Values estimated by a neural network.

ML-r2SCAN+rVV10 run on amorphous B39Nb35Si26 oxide (remark: a learned potential made the glass) finished: per-atom formation energy = -2.73 eV per atom
ML-r2SCAN+rVV10 run on a-K0.42Al0.34Si0.21Sr0.03O1.17 (remark: a learned potential made the glass) finished: per-atom formation energy = -2.85 eV per atom
ML-r2SCAN+rVV10 run on amorphous B63N37 oxynitride with 25% N (remark: a learned potential made the glass) finished: per-atom formation energy = -1.64 eV per atom
ML-r2SCAN+rVV10 run on amorphous Ge38Ag4Se58 (remark: a learned potential made the glass) finished: per-atom formation energy = -0.16 eV per atom
ML-r2SCAN+rVV10 run on a-SiCNH (atomic ratio Si:C:N:H = 22:47:8:23, ρ = 2.733 g/cm³) (remark: a learned potential made the glass) finished: per-atom formation energy = 0.11 eV per atom
ML-r2SCAN+rVV10 run on a-Se0.43Te0.36Ba0.21 (remark: a learned potential made the glass) finished: per-atom formation energy = -0.55 eV per atom
ML-r2SCAN+rVV10 run on amorphous Ti65Ta29Al6 oxide (remark: a learned potential made the glass) finished: per-atom formation energy = -3.20 eV per atom
ML-r2SCAN+rVV10 run on amorphous Hf91Al9 oxynitride with 16% N (remark: a learned potential made the glass) finished: per-atom formation energy = -3.34 eV per atom
ML-r2SCAN+rVV10 run on a-As0.59S0.34W0.07 (remark: a learned potential made the glass) finished: per-atom formation energy = -0.05 eV per atom
ML-r2SCAN+rVV10 run on a-Se0.32Ge0.29Te0.25Si0.14 (remark: a learned potential made the glass) finished: per-atom formation energy = -0.11 eV per atom
ML-r2SCAN+rVV10 run on a-Al0.45Zn0.32Ga0.23O1.34 (remark: a learned potential made the glass) finished: per-atom formation energy = -2.46 eV per atom
ML-r2SCAN+rVV10 run on a-Se0.7Ti0.13Te0.11Ga0.06 (remark: a learned potential made the glass) finished: per-atom formation energy = -0.35 eV per atom